Estimates, from a fitted model

For each compound: ML-estimated fundamental band gap [electron volts]; ML-estimated characteristic Debye temperature [kelvin]; ML-estimated bulk modulus [GPa]; ML-estimated enthalpy of formation [eV/atom]; ML-estimated volume per atom [Å³]
MgAg2PbS4 (space group I-4) 1.62, 196, 49, -0.54, 24.1
KSbTe₂ 0.50, 163, 24, -0.56, 35.5
CsSrSbSe₄ 1.87, 145, 17, -1.10, 34.1
P0.8Sb0.2 0.45, 281, 37, -0.04, 21.3
BaCdTe₂ 1.80, 164, 31, -1.24, 35.1
EuCu₁.₄Ag₀.₆GeSe₄ 1.88, 205, 48, -0.84, 23.9
Ti0.98La0.02O2 3.21, 695, 190, -3.28, 10.87
CsHgSbS3 2.30, 136, 19, -0.63, 29.5
SrMn₂Fe₂O₆ 1.32, 439, 130, -2.09, 11.70
LiZn₀.₉₅Mg₀.₀₅P 2.10, 493, 64, -0.68, 16.22
TlNa₀.₉Cs₀.₁Se₂ 1.59, 154, 24, -0.66, 27.5
NiI₀.₀₈Br₁.₉₂ (space group R3̄m) 2.74, 167, 20, -0.69, 24.7
Zn₅.₇₃GaSn₀.₂₇O₈ 3.09, 434, 150, -1.87, 11.74
Pr3ReP4Cl2O13 3.15, 372, 76, -2.90, 14.76
In0.1TePb0.9 0.35, 166, 39, -0.36, 33.1
GaP₀.₉₄As₀.₀₆ 2.18, 436, 80, -0.51, 20.4